Estimated by a model fitted to DFT

rock-salt TbAs(100) on top of cubic InSb(100) by surrogate r²SCAN+rVV10 (remark: this method failed a lab check: work of separation) => interfacial work of separation 0.7 J/m^2
Im-3m Fe(110) on Pm-3m NbRh3(100) by surrogate r²SCAN+rVV10 => interfacial work of separation 5.13 J/m^2
delafossite PtCoO2(01-12) on top of α-Ga(111) by surrogate r²SCAN+rVV10 => interfacial work of separation 1.96 J/m^2
rock-salt InTe(111) on top of perovskite KTaO3(110) by surrogate r²SCAN+rVV10 (remark: this method failed a lab check: work of separation) => interfacial work of separation 0.78 J/m^2